ML estimates for materials that may not exist

- lanthanum silver aluminum germanide (La3AgAl3Ge2) [P-62m]: ML-r2SCAN longitudinal sound velocity 4.37 km/s
- Ag2ZnGeTe2S2 [C2]: ML-r2SCAN+rVV10 longitudinal sound velocity 3.73 km/s
- iridium cobalt phosphide (IrCoP4) [P2/m]: ML-r2SCAN+rVV10 longitudinal sound velocity 7.17 km/s
- ScIr2ZnAl2 [P-3m1]: ML-r2SCAN longitudinal sound velocity 4.93 km/s
- La2NiRhO6 [C2/m]: ML-r2SCAN+U longitudinal sound velocity 5.77 km/s
- F5YSe6 [P1]: ML-r2SCAN+rVV10 longitudinal sound velocity 3.00 km/s
- Hf5S6O4 [Immm]: ML-r2SCAN+rVV10 longitudinal sound velocity 4.92 km/s
- silver nickel telluride (AgNi2Te3) [Immm]: ML-r2SCAN+rVV10 longitudinal sound velocity 3.74 km/s
- intermetallic W6AlSn2 [P-62m]: ML-r2SCAN longitudinal sound velocity 4.53 km/s
- intermetallic La8IrPt2 [C2/m]: ML-r2SCAN longitudinal sound velocity 2.68 km/s
- intermetallic NbCuRu [Amm2]: ML-r2SCAN longitudinal sound velocity 5.68 km/s
- TiMo3Ga2C2 [P3m1]: ML-r2SCAN longitudinal sound velocity 6.65 km/s
- ScRh3C4 [P63/m]: ML-r2SCAN longitudinal sound velocity 6.77 km/s
- intermetallic Ni4GaPd3 [R3]: ML-r2SCAN longitudinal sound velocity 5.05 km/s
- chromium tin fluoride (CrSn2F6) [P-1]: ML-r2SCAN+U+rVV10 longitudinal sound velocity 2.91 km/s
- strontium bismuth copper sulfide (SrBiCuS3) [P2_1/m]: ML-r2SCAN longitudinal sound velocity 4.07 km/s